Formula, Symmetry, System, Method, Remark, E_form at the VBM (q = +1) [eV]
AgLa3SiS7, P63, "P_Si, optimal growth conditions for forming the defect", ML-r2SCAN with HSE06 band edges, further charges may be stable, -1.47
BaAl2P4O14, P-1, "Si_Al, optimal growth conditions for forming the defect", ML-r2SCAN with HSE06 band edges, further charges may be stable, -2.85
TiK2O3, Cmcm, "Ni_Ti, optimal growth conditions for forming the defect", ML-r2SCAN with HSE06 band edges, further charges may be stable, 0.21
Sr2SiO4, Imma, "Al on Si's site, in the growth that favours it most", ML-r2SCAN with HSE06 band edges, further charges may be stable, 0.93
CoGeTe, Pbca, "Sb on Te's site, in the growth that favours it most", ML-r2SCAN with HSE06 band edges, further charges may be stable, 0.97
TaLaO4, P-3m1, "H_i, optimal growth conditions for forming the defect", ML-r2SCAN with HSE06 band edges, further charges may be stable, -2.10
Sr2GaGeN, P21/m, "Si on Ga's site, in the growth that favours it most", ML-r2SCAN with HSE06 band edges, further charges may be stable, 0.88
CuLaOS, P4/nmm, "H_i, optimal growth conditions for forming the defect", ML-r2SCAN with HSE06 band edges, further charges may be stable, 0.81
CuCr4ZnO14, Imma, "Cr_Zn, optimal growth conditions for forming the defect", ML-r2SCAN with HSE06 band edges, further charges may be stable, -1.24
ordered Hf0.5Zr0.5O2, P-1, "Lu_Zr, optimal growth conditions for forming the defect", ML-r2SCAN with HSE06 band edges, further charges may be stable, 1.42
TaLuO4, P2/c, "V_O, optimal growth conditions for forming the defect", ML-r2SCAN with HSE06 band edges, further charges may be stable, -2.29
InCaF5, C2/c, "Sm_Ca, optimal growth conditions for forming the defect", ML-r2SCAN with HSE06 band edges, further charges may be stable, -4.64
NbS3, P21/c, "N_S, optimal growth conditions for forming the defect", ML-r2SCAN+rVV10 with HSE06 band edges, further charges may be stable, 1.50
Nb3SBr7, P3m1, "Se_Br, optimal growth conditions for forming the defect", ML-r2SCAN+rVV10 with HSE06 band edges, further charges may be stable, 0.44
HgTe, P6422, "Te_i, optimal growth conditions for forming the defect", ML-r2SCAN+rVV10 with HSE06 band edges, further charges may be stable, 1.10
BeKPO4, Pna21, "Al_Be, optimal growth conditions for forming the defect", ML-r2SCAN with HSE06 band edges, further charges may be stable, -3.51
Ge3O4, P42/mbc, "interstitial H, in the growth that favours it most", ML-r2SCAN with HSE06 band edges, further charges may be stable, 0.03
RhPrS3, R-3, "Cl_S, optimal growth conditions for forming the defect", ML-r2SCAN with HSE06 band edges, further charges may be stable, -0.05
CdMg2Se3, Cc, "V_Se, optimal growth conditions for forming the defect", ML-r2SCAN+rVV10 with HSE06 band edges, further charges may be stable, 1.00
ScAlO3, Pnma, "interstitial H, in the growth that favours it most", ML-r2SCAN with HSE06 band edges, further charges may be stable, -1.30
Cd2SnSiP4, I-4, "Al on Si's site, in the growth that favours it most", ML-r2SCAN with HSE06 band edges, further charges may be stable, 1.29
Bi2Ge3O9, P63/m, "Sn_Bi, optimal growth conditions for forming the defect", ML-r2SCAN with HSE06 band edges, further charges may be stable, -0.21
AgCuAl2S4, I-42m, "Sr on Ag's site, in the growth that favours it most", ML-r2SCAN with HSE06 band edges, further charges may be stable, 1.17
InLaGeS4, P21, "Mn_Ge, optimal growth conditions for forming the defect", ML-r2SCAN+rVV10 with HSE06 band edges, further charges may be stable, 0.59
Sr2Sn, Pnma, "La on Sr's site, in the growth that favours it most", ML-r2SCAN with HSE06 band edges, further charges may be stable, -0.36
Sn2BeCdAs4, P21/c, "B_Sn, optimal growth conditions for forming the defect", ML-r2SCAN+rVV10 with HSE06 band edges, further charges may be stable, 2.45
Ca6K2Si4O15, P2/c, "Nb_Si, optimal growth conditions for forming the defect", ML-r2SCAN with HSE06 band edges, further charges may be stable, -2.46
BaBiO2Cl, Cmcm, "Sn on Bi's site, in the growth that favours it most", ML-r2SCAN with HSE06 band edges, further charges may be stable, -0.57
HfMg2O4, C2/m, "Cr_Hf, optimal growth conditions for forming the defect", ML-r2SCAN with HSE06 band edges, further charges may be stable, 0.05
Lu4InN5, Imm2, "Lu_i, optimal growth conditions for forming the defect", ML-r2SCAN+rVV10 with HSE06 band edges, further charges may be stable, 5.51
BaSr2BN3, R3, "Gd_Ba, optimal growth conditions for forming the defect", ML-r2SCAN with HSE06 band edges, further charges may be stable, -1.10
Mg2SiO4, Pnma, "Al on Mg's site, in the growth that favours it most", ML-r2SCAN with HSE06 band edges, further charges may be stable, -3.57